These calculated values have been blurred a little, so none is exact

When a C–C defect pair (C_O–C_O) in α-quartz silica is calculated with approximate DFT-HSE06 (remark: C_O–C_O(-2) has rearranged away from the named sites), the transition level above valence band (-1/-2) is 7.27 eV.
We ran approximate DFT-HSE06 on La on Hf's site next to Si on Hf's site in HfO2 (Pca21) (remark: the host may rearrange around La_Hf–Si_Hf(+1)) and found that its transition level above valence band (+1/0) is 0.71 eV.
We ran approximate DFT-HSE06 on a H–vacancy defect pair (H_i–Vac_Al) in sapphire (aluminum oxide) (remark: the host may rearrange around v_Al–H_i(+2); the host may rearrange around v_Al–H_i(+1)) and found that its transition level above valence band (+2/+1) is 1.23 eV.